Machine-learning estimates, not calculations

| Crystal | Space group | Case | Functional | Remark | Result |
|---|---|---|---|---|---|
| monoclinic ZrO2 | P21/c | N on O's site next to S on O's site | surrogate HSE06 | - | association energy (positive = bound) for (N<sub>O</sub>-S<sub>O</sub>)<sup>+5</sup> formed from N<sub>O</sub><sup>+3</sup> + S<sub>O</sub><sup>+2</sup> 1.39 eV |
| Ge | - | Mn<sub>i</sub>–Te<sub>Ge</sub> complex | estimated HSE06 | shallow levels aren't counted | (+3/+2) defect level above the top of the valence band 0.1 eV |
| bromellite (BeO) | - | Ni<sub>i</sub>–V<sub>Be</sub> complex | ML-predicted HSE06 | - | association energy (positive = bound) for (V<sub>Be</sub>-Ni<sub>i</sub>)<sup>+1</sup> formed from V<sub>Be</sub><sup>-1</sup> + Ni<sub>i</sub><sup>+2</sup> 3.41 eV |
| cubic BAs | F-43m, No. 216 | Mg<sub>B</sub>–Fe<sub>B</sub> complex | estimated HSE06 | - | association energy (positive = bound) for neutral pair from neutral constituents 1.86 eV |